ML estimates for possibly hypothetical materials (not simulated directly)

ML-HSE06 hybrid DFT gives the point defect H_O in K2PaTaO6 (space group #99) (remark: further charges may be stable) a transition level above valence band (0/-1) of 4.46 eV.

ML-r2SCAN+rVV10 with HSE06 band edges predicts that the point defect C_Sb in Ca4Sb2O (space group #139) (remark: further charges may be stable) has a transition level above valence band (0/-1) of 0.45 eV.

ML-r2SCAN with HSE06 band edges gives the point defect V_Na in Na14Cd2O9 (space group #147) (remark: further charges may be stable) a transition level above valence band (0/-1) of 1.40 eV.

ML-HSE06 hybrid DFT gives the point defect K_Ba in BaNb2O4 (space group #57) (remark: further charges may be stable) a transition level above valence band (0/-1) of 0.03 eV.

ML-DD-RSH-CAM predicts that the point defect Y_i in Y4Cr2O9 (space group #14) (remark: further charges may be stable) has a transition level above valence band (0/-1) of 5.01 eV.

ML-HSE06 hybrid DFT predicts that N on O's site in Be2SiO4 (space group Cmc21) (remark: further charges may be stable) has a transition level above valence band (0/-1) of 3.00 eV.

ML-r2SCAN+rVV10 with HSE06 band edges predicts that S on Cl's site in AgBi2S3Cl (space group P21/m) (remark: further charges may be stable) has a transition level above valence band (0/-1) of 0.00 eV.

ML-r2SCAN with HSE06 band edges predicts that the point defect F_O in Bi2(SO3)3 (space group #14) (remark: further charges may be stable) has a transition level above valence band (0/-1) of 3.11 eV.